Surrogate-model predictions

According to ML-HSE06, a complex of substitutional C on the O site and substitutional Sn on the Al site at nearest-neighbour separation in corundum (Al2O3) has a binding energy (Fermi level at the conduction band's bottom) of 0.07 eV.
According to surrogate r2SCAN, the N interstitial [-3] in HfO2 [P21/c] (monoclinic) has a migration enthalpy of 2.35 eV.
At the surrogate HSE06 level, the Ag_C substitutional defect next to O substituting for Si in 4H-SiC shows an equilibrium binding energy at the conduction band's bottom of 2.72 eV.